Estimates, from a fitted model

Columns: ML-estimated bandgap [eV]; ML-estimated formation enthalpy [eV/atom]; ML-estimated Young's modulus [GPa]; ML-estimated volume per atom [Å³/atom]
LuAl3F12: 11.42 -4.02 138 12.80
Zn0.92Mn0.08O: 3.31 -1.81 115 12.10
Nd$_{7}$W$_{4}$I$_{3}$O$_{21}$: 2.77 -2.94 108 15.90
RuAsO (P2$_{1}$/c, No. 14): 1.38 -0.88 264 13.23
S$_{0.9}$Sb$_{0.1}$: 2.30 -0.07 20.1 25.7
Cs$_{12}$Mn$_{5}$Te$_{11}$: 2.70 -1.08 17.0 44.5
Ni$_{0.98}$Zn$_{0.02}$O: 3.83 -1.25 230 9.11
CrPS3: 1.30 -0.59 57 19.26
Sn$_{0.1}$Ge$_{0.9}$S$_{2}$: 3.22 -0.45 34.9 24.8
RbCu$_{2}$Br$_{3}$: 3.75 -1.04 20.8 28.4
SnPtSe$_{4}$: 1.00 -0.41 58 23.2
Ge$_{0.1}$Sn$_{0.9}$Se: 0.84 -0.43 42.7 26.7
ZnCu$_{2}$Si$_{0.8}$Sn$_{0.2}$S$_{4}$: 2.52 -0.68 90 18.57
RbTa(AsO$_{4}$)$_{2}$: 4.15 -2.06 61 16.25
BaAlCuS$_{3}$ (Cmcm, No. 63): 2.93 -1.56 73 21.9
Ba$_{2}$CuO$_{3}$: 1.35 -2.25 116 17.09